Machine-learning estimates, not calculations

{"formula": "baddeleyite-type hafnium dioxide", "case": "Ni(Hf)-N(O) complex", "xc": "estimated HSE06", "remark": "shallow levels aren't counted", "transition level above valence band (-3/-4) [eV]": 5.48}
{"formula": "theta-Al2O3", "sg": "C2/m", "case": "Ca on Al's site next to Te on O's site", "xc": "ML-predicted HSE06", "remark": "shallow levels aren't counted", "transition level above valence band (+3/+2) [eV]": 1.26}
{"formula": "4H-SiC", "sg": "P63mc", "case": "vacancy of Si next to interstitial Ni", "xc": "ML-estimated HSE06", "remark": "shallow levels aren't counted", "transition level above valence band (+1/0) [eV]": 0.54}
{"formula": "gallium(III) nitride", "case": "Mo(Ga)-Mg(Ga) complex", "xc": "surrogate HSE06", "remark": "shallow levels aren't counted", "transition level above valence band (+2/+1) [eV]": 1.23}
{"formula": "aluminum nitride", "case": "Ti(Al)-Fe(Al) complex", "xc": "surrogate HSE06", "remark": "shallow levels aren't counted", "transition level above valence band (0/-1) [eV]": 4.06}